Neural-network predictions for materials that may not exist (not simulated directly).

We ran ML-hybrid DFT (HSE06) on O$_{\mathrm{i}}$ in indium vanadium oxide InVO$_4$ (space group I4$_1$/amd) (remark: further charges may be stable) and found that its charge-state transition level (+/0) referenced to the VBM is 1.2 eV.

We ran ML-DFT (r2SCAN) on an isolated S impurity in fcc Sc and found that its solution energy referenced to the solute's elemental chemical potential is -2.4 eV.

When the CaZrO$_3$ (001)–Ti (0001) interface is calculated with ML-r2SCAN+rVV10 with HSE06 band edges, the n-type Schottky barrier is 0.8 eV.

We ran ML-hybrid DFT (HSE06) on a vanadium-on-Mg substitution in Mg$_3$SeS$_2$ (space group Immm) (remark: further charges may be stable) and found that its charge-state transition level (+/0) referenced to the VBM is 1.0 eV.

We ran ML-r2SCAN with HSE06 band edges on Te$_{\mathrm{P}}$ in zinc phosphide ZnP$_2$ (space group P4$_3$2$_1$2) (optimal growth conditions for forming the defect) (remark: further charges may be stable) and found that its formation energy with the Fermi level at midgap is 1.3 eV.

When the (112) surface of Mg4TiPd5 (space group P4/mmm) is calculated with an ML model of the study of adsorption in HSE06+D4 (starting from r2SCAN's structures), the H adsorption energy (HSE06+D4) is -0.8 eV.

When hexagonal SrPd$_5$ (10$\bar{1}$0) with an orthorhombic InSbS$_3$ (001) overlayer is calculated with ML-r2SCAN+rVV10 (remark: this method failed a lab check), the work of separation is 1.7 J/m^2.

When amorphous Si$_{0.95}$Al$_{0.05}$O$_{1.46}$N$_{0.34}$ is calculated with ML-hybrid DFT (HSE06) (remark: a learned potential made the glass), the predicted gap with tail states is 5.0 eV.